Values estimated by a neural network for real and hypothetical materials.

formula, functional, remark, effective work function [eV]
"crystalline MoVN2/a-HfSiO4, with 2 interfacial O atoms per nm²", ML-DFT (r2SCAN), a learned potential made the glass; this method failed a lab check, 4.90
"OsRh/a-HfSiO4, with 2 interfacial O atoms per nm²", ML-DFT (r2SCAN), a learned potential made the glass; this method failed a lab check, 5.19
Ru3Al on amorphous ZrO2 with 2 O/nm² between them, ML-DFT (r2SCAN), a learned potential made the glass; this method failed a lab check, 4.45
crystalline osmium/a-ZrO2, ML-DFT (r2SCAN), a learned potential made the glass; this method failed a lab check, 4.56
crystalline NbScN2 on amorphous Al2O3, ML-DFT (r2SCAN), a learned potential made the glass; this method failed a lab check, 3.35
Mo3Ca/a-ZrO2, ML-DFT (r2SCAN), a learned potential made the glass; this method failed a lab check, 3.55
AlPt on amorphous HfSiO4, ML-DFT (r2SCAN), a learned potential made the glass; this method failed a lab check, 4.37
Re3Ca/a-Al2O3, ML-DFT (r2SCAN), a learned potential made the glass; this method failed a lab check, 3.28
"Ni3Bi/a-HfO2, with 4.5 interfacial O atoms per nm²", ML-DFT (r2SCAN), a learned potential made the glass; this method failed a lab check, 4.84
Tc3Y/a-SiO2, ML-DFT (r2SCAN), a learned potential made the glass; this method failed a lab check, 3.39
"IrNb/a-HfO2, with 7 interfacial O atoms per nm²", ML-DFT (r2SCAN), a learned potential made the glass; this method failed a lab check, 4.57
Ba3Co on amorphous SiO2, ML-DFT (r2SCAN), a learned potential made the glass; this method failed a lab check, 2.79
crystalline HfWC2/a-HfSiO4, ML-DFT (r2SCAN), a learned potential made the glass; this method failed a lab check, 4.25
Ti3Ta/a-Al2O3, ML-DFT (r2SCAN), a learned potential made the glass; this method failed a lab check, 3.73
Ir3Sc/a-ZrO2, ML-DFT (r2SCAN), a learned potential made the glass; this method failed a lab check, 4.23
CuHf/a-HfO2, ML-DFT (r2SCAN), a learned potential made the glass; this method failed a lab check, 3.55
Cu3Cr/a-SiO2, ML-DFT (r2SCAN), a learned potential made the glass; this method failed a lab check, 4.07
Bi3Ir on amorphous HfO2, ML-DFT (r2SCAN), a learned potential made the glass; this method failed a lab check, 4.34
VZn on amorphous SiO2, ML-DFT (r2SCAN), a learned potential made the glass; this method failed a lab check, 3.98
"MoW/a-Al2O3, with 4.5 interfacial O atoms per nm²", ML-DFT (r2SCAN), a learned potential made the glass; this method failed a lab check, 4.47
"crystalline CdRh/a-HfO2, with 7 interfacial O atoms per nm²", ML-DFT (r2SCAN), a learned potential made the glass; this method failed a lab check, 5.65
"crystalline MoZrC2/a-Al2O3, with 4.5 interfacial O atoms per nm²", ML-DFT (r2SCAN), a learned potential made the glass; this method failed a lab check, 4.10
crystalline Ag3ZrN4/a-Al2O3, ML-DFT (r2SCAN), a learned potential made the glass; this method failed a lab check, 4.13
crystalline TiYC2/a-SiO2, ML-DFT (r2SCAN), a learned potential made the glass; this method failed a lab check, 3.44
LaHf on amorphous ZrO2, ML-DFT (r2SCAN), a learned potential made the glass; this method failed a lab check, 3.58
Ru3Bi on amorphous Al2O3, ML-DFT (r2SCAN), a learned potential made the glass; this method failed a lab check, 4.30
AgTc/a-HfO2, ML-DFT (r2SCAN), a learned potential made the glass; this method failed a lab check, 3.95
"crystalline Al3Re/a-HfSiO4, with 4.5 interfacial O atoms per nm²", ML-DFT (r2SCAN), a learned potential made the glass; this method failed a lab check, 4.02
"crystalline AlTc/a-HfO2, with 7 interfacial O atoms per nm²", ML-DFT (r2SCAN), a learned potential made the glass; this method failed a lab check, 4.26
crystalline Ta3HfC4 on amorphous ZrO2 with 7 O/nm² between them, ML-DFT (r2SCAN), a learned potential made the glass; this method failed a lab check, 3.72
"crystalline calcium monocarbide/a-HfO2, with 4.5 interfacial O atoms per nm²", ML-DFT (r2SCAN), a learned potential made the glass; this method failed a lab check, 3.46
"Cr3Ti/a-ZrO2, with 7 interfacial O atoms per nm²", ML-DFT (r2SCAN), a learned potential made the glass; this method failed a lab check, 4.10